orthorhombic CaPt$_5$Ge$_2$ (Immm, orthorhombic) by ML-DFT (r2SCAN) -> formation energy per atom -0.67 eV/atom
Ge$_{29}$Ga$_9$Sb$_8$S$_{31}$Te$_{23}$ glass by ML-r2SCAN+D3 (remark: a learned potential made the glass) -> formation energy -0.18 eV/atom
(001) tetragonal Ba$_2$Ca$_3$MgAs$_4$ surface (P4$_1$22, tetragonal), from the bulk band edges by ML-hybrid DFT (HSE06) -> ionization potential (IP) 2.97 eV
cubic Pa (Im$\bar{3}$m, cubic), dilute solid solution of iridium by ML-DFT (r2SCAN) -> solution enthalpy referenced to the pure solute element -1.02 eV
(101) tetragonal NbZnSn$_4$ surface (I4/mcm, tetragonal) by ML-DFT (r2SCAN) -> electron work function 4.23 eV
amorphous Ge46Te26Se28 by ML-r2SCAN with HSE06's shift (remark: a learned potential made the glass; this method failed a lab check) -> predicted E$_g$ (Tauc) 0.59 eV
Mg3Ga3As5 (R3m) by ML-hybrid DFT (HSE06) -> formation energy per atom -0.51 eV/atom
non-crystalline Fe$_{66}$B$_{24}$Sc$_{10}$ by ML-DFT (r2SCAN) (remark: a learned potential made the glass) -> material density 6.48 g/cm^3
CaPtF$_6$(01$\bar{1}$2) (R$\bar{3}$) grown on MnTiO$_3$(01$\bar{1}$2) (R$\bar{3}$) by ML-r2SCAN+rVV10 (remark: this method failed a lab check) -> work of separation (WoS) 1.16 J m⁻²
trigonal HgSe (P3$_2$21, trigonal), $\mathrm{Eu_{Hg}}$ by ML-r2SCAN+rVV10 with HSE06 band edges (remark: further charges may be stable) -> transition level ε(0/+1) measured from the VBM 0.66 eV
monoclinic Ca$_2$Sc$_2$TiVSi$_8$ (Pm, monoclinic) by ML-DFT (r2SCAN) (remark: without LO-TO splitting) -> ω$_{max}$(Γ) 442 cm-1
trigonal Pr$_{10}$DyHfMn$_6$Ga$_6$ (P3m1, trigonal) by ML-DFT (r2SCAN) -> Drude plasma energy ħΩ_p 1.46 eV
cubic LiAl$_2$O$_4$ (Fd$\bar{3}$m, cubic) by ML-DFT (r2SCAN) -> G-modulus 66 GPa
Na$_3$Sb(10$\bar{1}$0) (P6$_3$/mmc) grown on In$_2$Ge$_2$O$_7$(110) (C2/m), fit 3 by ML-r2SCAN+rVV10 (remark: this method failed a lab check) -> work of separation (WoS) 1.02 J m⁻²
(001) tetragonal LiGa$_3$Ge$_2$Pd$_2$Au$_3$ surface (P$\bar{4}$, tetragonal) by ML-DFT (r2SCAN) -> surface formation energy 0.82 J m⁻²
rhombohedral Sc$_{10}$N$_3$Cl$_2$O$_5$ (R$\bar{3}$m, rhombohedral) by ML-r2SCAN+rVV10 -> G-modulus 87 GPa
hexagonal LiMg$_4$Ru$_2$H$_{13}$ (P6$_3$/mmc, hexagonal) by ML-DFT (r2SCAN) -> effective mass of holes 10.5 m_0
K2MoO3 (Cmcm) by ML-r2SCAN+U -> bulk modulus 54 GPa
Fm-3m ScSe(100) on R-3c Fe2O3(0001) by ML-r2SCAN+rVV10 with HSE06 band edges (remark: this method failed a lab check) -> Φ$_{Bn}$ 0.98 eV
PtPb$_4$/AlGaN$_2$(0001) interface by ML-DFT (r2SCAN) -> interfacial energy per unit area (γ$_{int}$) 1.51 J m⁻²
Rh host with Pt solute at T = 700 K by ML-DFT (r2SCAN) -> free energy of grain boundary segregation -0.22 eV
orthorhombic Mg$_2$Cu$_5$Zn$_5$ (Pmmm, orthorhombic) by ML-DFT (r2SCAN) -> Drude plasma energy ħΩ_p 7.03 eV
rhombohedral AgTaO$_3$ (R$\bar{3}$c, rhombohedral), $\mathrm{Y_{Ag}}$ by ML-hybrid DFT (HSE06) (remark: further charges may be stable) -> transition level ε(0/+1) measured from the VBM 3.46 eV
CsNbO3 (Pmm2) by ML-r2SCAN+rVV10 -> formation energy per atom -2.76 eV/atom